Estimated by a model fitted to DFT

diamond cubic Si, Cu_i-F_i complex by surrogate HSE06 -> binding energy at E_F = mid-gap 0.4 eV
zinc-blende GaAs, Mg_Ga-Ti_Ga complex by surrogate HSE06 (remark: shallow levels aren't counted) -> ε(0/-1) referenced to the valence band edge 0.98 eV
c-boron nitride, vanadium interstitial neighboring a Li interstitial by ML-HSE06 hybrid DFT -> E_bind (> 0 is attractive) for n-type limit, E_F = E_c 2.08 eV
alpha-Al2O3 in R-3c, Si on the O sublattice immediately neighbouring the Si_Al substitutional defect by estimated HSE06 (remark: shallow levels aren't counted) -> ε(-1/-3) above the valence band maximum 7.35 eV
MgO in Fm-3m, N interstitial, q = 0, rock-salt by surrogate HSE06 -> hopping barrier for long-range diffusion 1.76 eV
rutile SnO2 in P42/mnm, N at an interstitial site as a nearest neighbour of interstitial N by ML-predicted HSE06 -> neutral-state association energy 1.91 eV
SiO2 in P3221, migration of interstitial C, α-quartz, charge -2 by ML-HSE06 -> long-range migration barrier 2.08 eV
HfZrO4 in Pc, nearest-neighbor pair of substitutional Ta on the Zr sublattice and In replacing a Hf atom, an ordered alloy by estimated HSE06 -> binding energy (positive if they attract) (between neutral defects) 4.32 eV